ML-r²SCAN with hybrid band edges gives the amorphous Hf0.8P0.2O2.1–Ge7Sn interface (remark: a learned potential made the glass; this method failed a lab check) a conduction-edge offset (barrier for electrons) of 3.42 eV.
ML-r²SCAN+rVV10 gives hexagonal Hf5Al3N (10-10) with a rhombohedral As (0001) overlayer (remark: this method failed a lab check) a W_sep of 1.88 J m⁻².
ML-r²SCAN+rVV10 gives amorphous Sn55Zn24Ag21 oxide (remark: a learned potential made the glass) a dens. of 6.65 g/cm^3.
ML-r2SCAN meta-GGA predicts that paired Rh-on-Ru and Ru-on-Rh antisites in hexagonal SrMnRuPtRh5 in P-6m2 (charge: 0) has a formation energy of a close antisite pair of -0.23 eV.
ML-r²SCAN+U, with HSE06's ε∞ predicts that monoclinic KGdCr2O8 in C2/c has a static εr of 9.1.
ML-r²SCAN+rVV10 gives triclinic Bi2SeRh4Br10 in P-1 a formation energy per atom of -0.53 eV per atom.
ML-r2SCAN meta-GGA predicts that amorphous As15Ge16Se60Ga9 (remark: a learned potential made the glass) has an εs of 10.2.
ML-r²SCAN+rVV10 gives monoclinic CuRhAuSe3 in P2_1/c a predicted bandgap of 0.00 eV.
ML-r²SCAN+rVV10 gives amorphous Si0.69Al0.31O1.459N0.257 (remark: a learned potential made the glass) an elastic modulus of 105 GPa.
ML-r²SCAN+rVV10 with HSE06 band edges predicts that monolayer BiOBr on Tl(0001) (remark: this method failed a lab check) has a φBn of -0.52 eV.
ML-HSE06+SOC predicts that the GaSb0.6875P0.3125/Al0.875Ga0.125As0.6875Sb0.3125 heterojunction, pseudomorphic on InAs(001) (remark: this method failed a lab check) has a band offset VBM(first layer) − VBM(second layer) of 0.48 eV.
ML-r²SCAN+rVV10 predicts that triclinic C8H8AgN3O3 in P-1 has a valence-band hole effective mass of 7.9 m_0.
ML-r2SCAN meta-GGA predicts that triclinic Y16In3Ge3N6 in P-1 has a predicted bandgap of 0.00 eV.
ML-r2SCAN meta-GGA gives amorphous 63.9TiO2–27.9In2O3–8.2Al2O3 (mol%) (remark: a learned potential made the glass) an εs of 20.5.
ML-r2SCAN meta-GGA gives orthorhombic La11Al6Ni2Sn2 in Cmcm a formation energy per atom of -0.50 eV per atom.
ML-r2SCAN meta-GGA predicts that orthorhombic GdGa2NiAg in Pma2 has a modulus of elasticity in shear of 40.5 GPa.